This document contains no calculations or measurements, only machine-learned estimates of what each named method would give. Some random noise has been added.

For the pair binding energy (energy of the isolated neutral defects minus that of the neutral pair) of SiGe with Sc on the Si sublattice sitting right next to Fe on the Si sublattice, estimated HSE06 yields about 0.9 eV.
This section concerns Se occupying one O site next to one Nb atom in an interstitial position in monoclinic ZrO2, whose pairing energy (isolated neutral defects minus neutral pair, positive if bound) in estimated HSE06 is 0.4 eV.
The estimated r2SCAN+rVV10 value of the relaxed work of separation (impurity left on the energetically preferred surface) for Ta2C(01-11) (anti-CdI2 structure) covered first with 6.9 atoms of Cr per square nanometre and then with Nb(110) (remark: this method has passed no lab check, and failed one on pairs that react) is 4.4 J/m2.
With estimated HSE06, the binding energy (energy released when two neutral defects form a neutral pair) for zinc-blende CdTe with Mg on the Cd sublattice sitting right next to the Sb_Te substitutional defect is 0.2 eV.
